ML estimates for possibly hypothetical materials.

We ran ML-r²SCAN+rVV10 with HSE06 band edges on 1L PdS2/PtTe (remark: this method failed a lab check) and found that its Schottky barrier height for electrons is 0.83 eV. We ran ML-r²SCAN+rVV10 with HSE06 band edges on 1L PdS2/IrTe2 (remark: this method failed a lab check) and found that its Schottky barrier height for electrons is 0.95 eV. We ran ML-r²SCAN+rVV10 with HSE06 band edges on 1L SnO/TiSe2 (remark: this method failed a lab check) and found that its Schottky barrier height for electrons is 3.02 eV. When 1L SnS2/Pd(111) is calculated with ML-r²SCAN+rVV10 with HSE06 band edges (remark: this method failed a lab check), the Schottky barrier height for electrons is 0.38 eV.